At the ML-DFT-r2SCAN level, MnSn2HgF8 in Pmmn shows a mh* of 2.9 m_e.
At the ML-r2SCAN+U level, Fe2GaCrO6 in R3 shows a mh* of 4 m_e.
According to ML-DFT-r2SCAN, Li8Ce2Al2VO13 in P2/m has a mh* of 18 m_e.
At the ML-DFT-r2SCAN level, YGa7N8 in Cm shows a mh* of 2.3 m_e.
At the ML-r2SCAN+rVV10 level, AgB10H14C6N14 in P-31c shows a mh* of 3 m_e.
According to ML-r2SCAN+rVV10, Al3RhO6 in P21/c has a mh* of 4 m_e.
According to ML-r2SCAN+rVV10, C2H7NaO4S2 in Pna21 has a mh* of 8 m_e.
According to ML-r2SCAN+U, NbTiO4 in I41md has a mh* of 5 m_e.
According to ML-r2SCAN+rVV10, AgLaTeSe in R3 has a mh* of 0.9 m_e.
At the ML-DFT-r2SCAN level, CsCaRhF6 in Imma shows a mh* of 5 m_e.
According to ML-DFT-r2SCAN, Nb2TePdWO11 in P1 has a mh* of 4 m_e.
According to ML-r2SCAN+rVV10, K2SnF6 in Fm-3m has a mh* of 8 m_e.
At the ML-r2SCAN+U level, MnVO4·H2O in C2/c shows a mh* of 5 m_e.
At the ML-DFT-r2SCAN level, CaMgVN3 in P4bm shows a mh* of 1.0 m_e.
At the ML-r2SCAN+rVV10 level, K2Ca3Br8 in Fddd shows a mh* of 6 m_e.
According to ML-r2SCAN+rVV10, H12C11N6 in Cm has a mh* of 6 m_e.
According to ML-r2SCAN+rVV10, CsRb2Li5In4Cl20 in R-3 has a mh* of 8 m_e.
At the ML-r2SCAN+rVV10 level, B13H11NS2 in P-1 shows a mh* of 7 m_e.
At the ML-r2SCAN+rVV10 level, MnLaSbTe in P3m1 shows a mh* of 0.9 m_e.
According to ML-r2SCAN+rVV10, C19H13ClN2 in P-1 has a mh* of 8 m_e.
According to ML-r2SCAN+rVV10, Ba3TeS2 in P-3m1 has a mh* of 0.9 m_e.
At the ML-r2SCAN+rVV10 level, C10H8 in P21/c shows a mh* of 5 m_e.
At the ML-r2SCAN, averaged at 300 K, over all directions level, ZnBe4Te5 in I-4 shows an avg. mh* of 0.5 m_e.
At the ML-r2SCAN+rVV10 level, Ac5As4N in I4 shows a mh* of 0.5 m_e.